Machine-learning estimates, not calculations

The lithium–calcium complex (Li<sub>i</sub>–Ca<sub>Y</sub>) in cubic Y<sub>2</sub>O<sub>3</sub> was studied in ML-HSE06, where its binding energy (positive if they attract) (Fermi level at mid-gap) equals 0.47 eV.
The sodium–chlorine complex (Na<sub>i</sub>–Cl<sub>i</sub>) in Si was studied in ML-predicted HSE06, where its binding energy (positive if they attract) (Fermi level at the valence band's top) equals -0.06 eV.
The hydrogen–cobalt complex (H<sub>i</sub>–Co<sub>i</sub>) in sinoite (Si<sub>2</sub>N<sub>2</sub>O) was studied in ML-HSE06, where its binding energy (positive if they attract) (Co_i(-1) + H_i(-1) → Co_i–H_i(-2)) equals -0.2 eV.
C on N's site next to Zr on Ga's site in wurtzite GaN (P63mc) was studied in surrogate HSE06, where its binding energy (positive if they attract) (between neutral defects) equals 2.91 eV.
Within ML-estimated HSE06, the tungsten–tungsten complex (W<sub>Hf</sub>–W<sub>Hf</sub>) in monoclinic HfO<sub>2</sub> is found to have a binding energy (positive if they attract) (W_Hf(+2) + W_Hf(+2) → W_Hf–W_Hf(+4)) of -0.59 eV.
The carbon–boron complex (C<sub>Zr</sub>–B<sub>Zr</sub>) in ordered Hf<sub>0.5</sub>Zr<sub>0.5</sub>O<sub>2</sub> (Pc) (an ordered alloy) was studied in estimated HSE06, where its binding energy (positive if they attract) (B_Zr(+1) + C_Zr(+1) → B_Zr–C_Zr(+2)) equals 1.45 eV.
The manganese–magnesium complex (Mn<sub>Al</sub>–Mg<sub>Al</sub>) in AlN was studied in ML-HSE06, where its binding energy (positive if they attract) (Mg_Al(-1) + Mn_Al(0) → Mg_Al–Mn_Al(-1)) equals 0.16 eV.
Within ML-HSE06, As on O's site next to B on Ga's site in β-Ga2O3 (C2/m) is found to have a binding energy (positive if they attract) (As_O(+5) + B_Ga(0) → As_O–B_Ga(+5)) of 1.98 eV.
The strontium–carbon complex (Sr<sub>B</sub>–C<sub>N</sub>) in BN (F-43m) was studied in ML-predicted HSE06, where its binding energy (positive if they attract) (C_N(0) + Sr_B(+1) → C_N–Sr_B(+1)) equals 1.74 eV.
Within ML-predicted HSE06, the beryllium–boron complex (Be<sub>i</sub>–B<sub>Si</sub>) in alpha-quartz SiO<sub>2</sub> (P3<sub>2</sub>21) is found to have a binding energy (positive if they attract) (between neutral defects) of 4.23 eV.
Within surrogate HSE06, Pd on Si's site next to S on Si's site in zinc-blende SiGe (F-43m) (an ordered alloy) is found to have a binding energy (positive if they attract) (Pd_Si(-1) + S_Si(+1) → Pd_Si–S_Si(0)) of 0.79 eV.
In on Si's site next to N on C's site in 4H-SiC (P63mc) was studied in estimated HSE06, where its binding energy (positive if they attract) (between neutral defects) equals 3.93 eV.
Li on Al's site next to interstitial O in α-Al2O3 (R-3c) was studied in estimated HSE06, where its binding energy (positive if they attract) (between neutral defects) equals 2.15 eV.
Within estimated HSE06, the lithium–bismuth complex (Li<sub>i</sub>–Bi<sub>C</sub>) in C (Fd-3m) is found to have a binding energy (positive if they attract) (Bi_C(-1) + Li_i(0) → Bi_C–Li_i(-1)) of 2.52 eV.
Within ML-HSE06, the hydrogen–tantalum complex (H<sub>i</sub>–Ta<sub>Al</sub>) in AlAs is found to have a binding energy (positive if they attract) (Ta_Al(+1) + H_i(-1) → Ta_Al–H_i(0)) of 0.87 eV.
The nitrogen–arsenic complex (N<sub>O</sub>–As<sub>La</sub>) in hexagonal La<sub>2</sub>O<sub>3</sub> was studied in surrogate HSE06, where its binding energy (positive if they attract) (As_La(-4) + N_O(-1) → As_La–N_O(-5)) equals -0.18 eV.
Within ML-HSE06, F on As's site next to O on As's site in zinc-blende GaAs (F-43m) is found to have a binding energy (positive if they attract) (F_As(0) + O_As(+1) → F_As–O_As(+1)) of 1.06 eV.